Estimated by a model fitted to DFT

compound; symmetry; case; theory; binding energy of the pair in charge state +1 [eV]
cubic Sc2O3; Ia-3; Ca_Sc-F_O complex; ML-predicted HSE06; 0.33